| formula | symmetry | case | functional | remark | result |
|---|---|---|---|---|---|
| orthorhombic In₂CoSn₂Pd₁₂Au | Fmmm, orthorhombic | - | ML-DFT-r2SCAN | - | predicted band gap E_g 0.0 eV |
| ZrRh | P21/m | - | ML-DFT-r2SCAN | - | bulk modulus B 162 GPa |
| Zr₀.₃₇Te₀.₂₈Ta₀.₁₈Ti₀.₁₇O₂.₀₉ glass | - | - | ML-r2SCAN with HSE06's shift | a learned potential made the glass; this method failed a lab check | predicted band gap energy by the Tauc method 4.0 eV |
| Ga₁₂Ge₁₂Sb₂₉Se₇Te₄₀ glass | - | - | an ML model of a learned potential | - | density 5.6 g/cm3 |
| TaNbIr6 | P4/mmm | (103) surface | ML-DFT-r2SCAN | - | E_vac − E_F 4.8 eV |
| amorphous Ta55La45 oxide | - | - | ML-r2SCAN+rVV10 | a learned potential made the glass | ΔE_form -3.4 eV atom⁻¹ |
| SrHfO3/PbHf0.25Ti0.75O3 on GdScO3(001) | - | - | an ML model of a dielectric-dependent hybrid+SOC | this method failed a lab check | conduction band offset E_c(second layer) − E_c(first layer) -2.4 eV |
| tetragonal ZnBeSe₂ | I4̄2d, tetragonal | vanadium atom occupying a zinc lattice site | ML-r2SCAN with HSE06 band edges | further charges may be stable | (+/0) charge transition level above the VBM 1.4 eV |